Estimates, from a fitted model

For each compound: ML-estimated melting point [K]; ML-estimated Debye temperature [K]; ML-estimated formation enthalpy [eV/atom]
HfCu6Sn6 [Immm], 968, 268, -0.14
Lu26Pt8In9, 1658, 189, -0.83
TlSe3, 648, 136, -0.14
PrPt2Sn2, 1721, 192, -0.93
MgAg2, 1054, 227, -0.15
Mn2AgSnP4Se12, 918, 180, -0.36
Ga2Cu3S3I3, 993, 206, -0.61
K2Na, 363, 109, 0.00
Cs3GdS3 [R3m, no. 160], 1206, 152, -1.72
Rb3PrI6, 882, 104, -1.69
CsAlH4, 519, 189, -0.31
HSeCN, 369, 180, 0.26
Mo3Pd, 1982, 366, -0.01
ErMnGaTe4, 1198, 178, -0.85
TeS3O5, 471, 217, -1.02
AsOF3 [Cmcm, no. 63], 355, 238, -1.97
Eu2AsF, 1757, 238, -2.48
EuAu, 1361, 149, -0.84
Bi2Ru3Se2, 1247, 208, -0.18
Pd5Co2, 1551, 326, -0.03
NaGeB5Se9, 870, 218, -0.35
SrSc2 [P6_3/mmc, no. 194], 1222, 242, -0.01
Rb2HfGe3F18, 713, 223, -3.09
Sc4AsSe3, 2323, 347, -1.82
Lu26Ru8Sn9 [P4/mbm], 1619, 207, -0.67
Sn0.15Ge0.85CaO3, 1787, 571, -2.65
Sc5Au3, 1695, 244, -0.72
Ce5Y3O12, 2486, 389, -3.86
Mg41Ir8 [R-3], 1112, 327, -0.20
CeZr3, 1556, 221, -0.06
Mn2GeO3, 1343, 402, -1.78
TbLaO3 [Pnma, no. 62], 2536, 403, -3.81